# Neural-network predictions for real and hypothetical materials

[ML-r²SCAN+rVV10] Cd3Cs2Br8 in C2/m: DOS effective mass md* of the conduction band = 0.38 mₑ
[ML-r²SCAN+rVV10] PaHS2 in R3m: DOS effective mass md* of the conduction band = 12.2 mₑ
[ML-r²SCAN+rVV10] N10H8O8Li in C2/c: DOS effective mass md* of the conduction band = 11.5 mₑ
[ML-r²SCAN+rVV10] Cd4AsPI2 in Pc: DOS effective mass md* of the conduction band = 0.137 mₑ
[ML-r²SCAN+U+rVV10] Ni3VO2F12 in P2_1: DOS effective mass md* of the conduction band = 13.7 mₑ
[ML-r²SCAN+rVV10] Cu2AgFrCl4 in I222: DOS effective mass md* of the conduction band = 0.51 mₑ
[ML-r²SCAN+U] Mo2Er5O12 in P1: DOS effective mass md* of the conduction band = 6.2 mₑ
[ML-r²SCAN] Sc2Rb4O5 in Cm: DOS effective mass md* of the conduction band = 0.54 mₑ